Estimated by a model fitted to DFT

We ran ML-estimated DFT (r2SCAN) on V<sub>Si</sub>-mediated S<sub>Si</sub> diffusion in SiC in P6<sub>3</sub>mc, hexagonal (4H, 1- charge state) and found that its migration barrier is 4.42 eV.
We ran ML-estimated hybrid DFT (HSE06) on Al on Sc's site next to interstitial Cu in cubic Sc2O3 in Ia-3 and found that its binding energy (positive if they attract) (Al_Sc(+1) + Cu_i(+2) → Al_Sc–Cu_i(+3)) is 0.54 eV.
When Au migration by the interstitial mechanism in BAs in F-43m (zinc-blende, charge +1) is calculated with ML-predicted hybrid DFT (HSE06), the migration barrier is 1.18 eV.
We ran ML-estimated hybrid DFT (HSE06) on Fe on Ga's site next to Mn on Ga's site in wurtzite GaN in P63mc and found that its binding energy (positive if they attract) (between neutral defects) is 0.22 eV.
When a pair made of Zn incorporated on the B sublattice and C incorporated on the N sublattice in cubic boron nitride is calculated with surrogate hybrid DFT (HSE06), the binding energy (positive if they attract) (between neutral defects) is 1.08 eV.
When the C<sub>O</sub>–Na<sub>Zn</sub> complex in wurtzite ZnO in P6<sub>3</sub>mc, hexagonal is calculated with ML-estimated hybrid DFT (HSE06), the binding energy (positive if they attract) (C_O(+4) + Na_Zn(-1) + 2 h⁺ → C_O–Na_Zn(+5)) is 4 eV.
When interstitial Cl next to interstitial Cu in diamond cubic Si in Fd-3m is calculated with estimated hybrid DFT (HSE06), the binding energy (positive if they attract) (between neutral defects) is 0.88 eV.
We ran ML-hybrid DFT (HSE06) on the Ba<sub>Hf</sub>–C<sub>Hf</sub> complex in monoclinic HfO<sub>2</sub> in P2<sub>1</sub>/c, monoclinic and found that its binding energy (positive if they attract) (between neutral defects) is 2.4 eV.
When interstitial K next to interstitial O in alpha-quartz SiO2 in P3221 is calculated with surrogate hybrid DFT (HSE06), the binding energy (positive if they attract) (K_i(+1) + O_i(0) → K_i–O_i(+1)) is 0.35 eV.
We ran ML-estimated hybrid DFT (HSE06) on Re on La's site next to Sn on La's site in hexagonal La2O3 in P-3m1 and found that its binding energy (positive if they attract) (Re_La(+1) + Sn_La(+1) → Re_La–Sn_La(+2)) is 0.3 eV.
We ran ML-predicted hybrid DFT (HSE06) on the Si<sub>Ga</sub>–Zr<sub>Ga</sub> complex in ZB GaAs and found that its binding energy (positive if they attract) (between neutral defects) is -0.22 eV.
When Pd on Ge's site next to interstitial Fe in diamond-cubic Ge in Fd-3m is calculated with ML-hybrid DFT (HSE06), the binding energy (positive if they attract) (between neutral defects) is 1.07 eV.
We ran ML-hybrid DFT (HSE06) on Ga<sub>i</sub> diffusion in ZrO<sub>2</sub> in P4<sub>2</sub>/nmc, tetragonal (tetragonal, 1+ charge state) and found that its migration barrier is 1.66 eV.
We ran ML-hybrid DFT (HSE06) on the Ca<sub>In</sub>–P<sub>O</sub> complex in bixbyite In<sub>2</sub>O<sub>3</sub> in Ia-3, cubic and found that its binding energy (positive if they attract) (Fermi level at mid-gap) is 2.54 eV.
When the Ge<sub>In</sub>–O<sub>i</sub> complex in zinc-blende InP in F-43m, cubic is calculated with ML-predicted hybrid DFT (HSE06), the binding energy (positive if they attract) (between neutral defects) is 0.23 eV.
When the Na<sub>Sr</sub>–W<sub>Ti</sub> complex in tetragonal SrTiO<sub>3</sub> in I4/mcm, tetragonal is calculated with ML-predicted hybrid DFT (HSE06), the binding energy (positive if they attract) (Na_Sr(-1) + W_Ti(+1) → Na_Sr–W_Ti(0)) is -0.03 eV.
We ran estimated hybrid DFT (HSE06) on the Al<sub>Ga</sub>–Se<sub>O</sub> complex in β-Ga<sub>2</sub>O<sub>3</sub> in C2/m, monoclinic (remark: shallow levels aren't counted) and found that its transition level below conduction band (+6/+4) is 3.76 eV.
We ran estimated hybrid DFT (HSE06) on Sb<sub>i</sub> diffusion in C in Fd-3m, cubic (diamond-cubic, 1+ charge state) and found that its migration barrier is 5.76 eV.
When C migration by the vacancy mechanism in Al2O3 in R-3c (corundum, on O's site, paired with a vacancy of O, charge +2) is calculated with surrogate DFT (r2SCAN), the migration barrier is 2.58 eV.
We ran ML-predicted hybrid DFT (HSE06) on Zn on Al's site next to interstitial K in wurtzite AlN in P63mc and found that its binding energy (positive if they attract) (Fermi level at mid-gap) is 0.86 eV.
When the S<sub>As</sub>–Cr<sub>i</sub> complex in CuAu-I ordered In<sub>0.5</sub>Ga<sub>0.5</sub>As (alloy with ordered site occupancy) is calculated with estimated hybrid DFT (HSE06) (remark: shallow levels aren't counted), the transition level above valence band (+1/0) is 0.52 eV.
When the F<sub>S</sub>–Ni<sub>Mo</sub> complex in 2H-MoS<sub>2</sub> in P6<sub>3</sub>/mmc, hexagonal is calculated with ML-hybrid DFT (HSE06) (remark: shallow levels aren't counted), the transition level below conduction band (0/-1) is 0.98 eV.
When the P<sub>O</sub>–Y<sub>Sn</sub> complex in rutile SnO<sub>2</sub> is calculated with ML-estimated hybrid DFT (HSE06), the binding energy (positive if they attract) (P_O(+3) + Y_Sn(-1) → P_O–Y_Sn(+2)) is 1.88 eV.
When Sb migration by the interstitial mechanism in WS2 in P63/mmc (bulk 2H, charge +1) is calculated with ML-estimated DFT (r2SCAN), the migration barrier is 1.01 eV.
When the Ag<sub>Ti</sub>–Si<sub>Ti</sub> complex in rutile TiO<sub>2</sub> in P4<sub>2</sub>/mnm, tetragonal is calculated with estimated hybrid DFT (HSE06), the binding energy (positive if they attract) (Ag_Ti(0) + Si_Ti(0) → Ag_Ti–Si_Ti(0)) is 0.42 eV.
When the F<sub>O</sub>–Sr<sub>Be</sub> complex in wurtzite BeO is calculated with ML-estimated hybrid DFT (HSE06), the binding energy (positive if they attract) (F_O(-3) + Sr_Be(-2) → F_O–Sr_Be(-5)) is 1.64 eV.
We ran estimated hybrid DFT (HSE06) on F migration by the vacancy mechanism in GaP in F-43m (zinc-blende, on P's site, paired with a vacancy of P, charge -1) and found that its migration barrier is 2.65 eV.
When the I<sub>Ge</sub>–Co<sub>i</sub> complex in zinc-blende Si<sub>0.5</sub>Ge<sub>0.5</sub> (alloy with ordered site occupancy) is calculated with ML-estimated hybrid DFT (HSE06) (remark: shallow levels aren't counted), the transition level above valence band (+3/+2) is 0.13 eV.
When the Lu<sub>Si</sub>–Cr<sub>i</sub> complex in beta-Si<sub>3</sub>N<sub>4</sub> is calculated with surrogate hybrid DFT (HSE06) (remark: shallow levels aren't counted), the transition level below conduction band (+1/0) is 3.59 eV.